Machine-learning estimates for possibly hypothetical materials (not simulated directly):

According to ML-r2SCAN + spin-orbit coupling, the rubidium palladium fluoride Rb2PdF4 in P4/mmm, #123 has a spin splitting of the conduction band of 0.0 meV.
According to ML-r2SCAN, SrNiRhSb2 in P4/nmm has a universal anisotropy index A^U of 0.162.